Estimates for ideal, clean interfaces

At the ML-predicted r2SCAN+rVV10 level, tetragonal TaAs (101) on top of orthorhombic PtGe₂ (110) shows a W_sep of 1.8 J m-2. According to ML-predicted r2SCAN+rVV10, orthorhombic Ru₂Si (001) on top of tetragonal MnF₂ (100) (remark: this method failed a lab check: work of separation) has a W_sep of 0.84 J m-2. At the ML-predicted r2SCAN+rVV10 level, orthorhombic Cu₃Al (100) on top of orthorhombic CrB (111) shows a W_sep of 3.25 J m-2. According to ML-predicted r2SCAN+rVV10, Fm-3m ScAs(100) on Pm-3m FeNi3(100) has a W_sep of 2.8 J m-2.